ML-r²SCAN predicts that Ba2CuTeO6 (space group I4/m) has a hole mass of 2.26 m_e.
ML-r²SCAN gives CdCs₃Se₅V (space group C2/m) a hole mass of 3.3 m_e.
ML-r²SCAN predicts that CaO₆RhRu (space group P312) has a hole mass of 4.3 m_e.
ML-r²SCAN gives AlBe₂LiTe₄ (space group I-42m) a hole mass of 0.55 m_e.